Read every value below as a machine-learned estimate of what the stated method would give, not as a calculation or measurement. Some random noise has been added.

We report the ML-HSE06 neutral-pair binding energy for a complex of a single Zr atom replacing Si and the Hf interstitial at nearest-neighbour separation in silicon as about 1.27 eV.
Going by ML-HSE06, the defect-pair binding energy for the first-neighbour pair formed by Ca at a site normally held by Si and an interstitial H atom in SiGe, ordered as zinc blende (the real alloy is random) (remark: all defects neutral) should be about 2.31 eV.
When the nearest-neighbour pair of Cl occupying one Si site and Pd at an interstitial site in silicon is treated with ML-HSE06, the binding energy (energy released when two neutral defects form a neutral pair) is about 2.2 eV.
ML-HSE06 puts the binding energy (drop in energy from two distant neutral defects to one neutral pair) for the Bi-on-O substitution and Bi at a site normally held by O in adjacent positions in the β-Ga2O3 lattice at about 0.2 eV.
Question: For the Sn(100)-on-Ti-ended Ti3SiC2(0001) (312 MAX structure) interface carrying a sheet density of 1.2e15 O atoms per cm² (remark: not checked against measurements), what is the relaxed work of separation (cost per unit area of detaching the film, with the impurity on the more favourable face) in ML-r2SCAN? Answer: about 0.4 J/m2.
The ML-HSE06 prediction for the trapping energy (energy released when the neutral cluster binds one more neutral interstitial) of interstitial Au bound to the MgV complex in germanium is 3.62 eV.
